PtY₆I₄ in P4₂/mmc
functional: ML-r2SCAN
E_form: -1.10 eV atom⁻¹

Ra7MgNb16O48 in Fmm2
functional: ML-r2SCANh
E_form: -3.07 eV atom⁻¹

MnCoAc₂O₆ in Fm3̄m
functional: ML-r2SCAN
E_form: -2.81 eV atom⁻¹

Hg2W2O7 in P4/mmm
functional: ML-r2SCAN+U
E_form: -1.65 eV atom⁻¹

Ga₂SnO₄ in C2/m
functional: ML-r2SCAN+rVV10
E_form: -1.83 eV atom⁻¹

Rh₆Fe₃Ti₂Zr₃ in Cmmm
functional: ML-r2SCAN
E_form: -0.62 eV atom⁻¹

Cu₃LaO₆ in P3
functional: ML-r2SCAN
E_form: -1.35 eV atom⁻¹

Ti₆C₅ in C2/m
functional: ML-r2SCAN
E_form: -0.99 eV atom⁻¹

Zn₅Ir₇La in Imm2
functional: ML-r2SCAN
E_form: -0.33 eV atom⁻¹

Bi2SbTe3 in P-3m1
functional: ML-r2SCAN
E_form: -0.20 eV atom⁻¹

Co₈Nb₆Y₇Sr₃O₄₂ in P1
functional: ML-r2SCAN
E_form: -2.69 eV atom⁻¹

roubaultite (Cu₂U₃O₈(CO₃)₂(OH)₂·4H₂O)
functional: ML-r2SCAN+rVV10
E_form: -1.79 eV atom⁻¹